Surrogate-model predictions

Crystal  Functional  Remark  Work of separation [J/m²]
SmRh (110) (Pm3̄m) on Ba₂ZnAs₂ (010) (Ibam)  surrogate r2SCAN+rVV10  this method failed a lab check: work of separation  1.1
Pm-3m HoHg(110) on Im-3m Ta(110)  surrogate r2SCAN+rVV10  -  2.99
Fd-3m HfW2(111) on Im-3m W(111)  surrogate r2SCAN+rVV10  -  5.81
Si (110) (Fd3̄m) on Sr₂PdO₃ (001) (Immm)  surrogate r2SCAN+rVV10  -  1.33
Pt3Sn(111) on BN(0001) (layered boron nitride structure)  surrogate r2SCAN+rVV10  this method failed its lab check  0.44
PtS (001) (P4₂/mmc) on PbTe (100) (Fm3̄m)  surrogate r2SCAN+rVV10  -  0.37
B-terminated CuAl2-type Mo₂B (001)/Na (110) interface  surrogate r2SCAN+rVV10  this method has passed no lab check, and failed one on pairs that react  1.63
Sn (100) (I4₁/amd) on KHgF₃ (100) (Pm3̄m)  surrogate r2SCAN+rVV10  this method failed a lab check: work of separation  1.79
P63/mmc MgMoN2(10-12) on F-43m CdS(100)  surrogate r2SCAN+rVV10  -  1.26
VTc (100) (Pm3̄m) on Hf₃AlN (021) (Cmcm)  surrogate r2SCAN+rVV10  -  5.36
Re (0001) (P6₃/mmc) on VNi₃ (001) (I4/mmm)  surrogate r2SCAN+rVV10  -  6.1
ThCl₄ (101) (I4₁/amd) on BaZrO₃ (110) (Pm3̄m)  surrogate r2SCAN+rVV10  -  1.37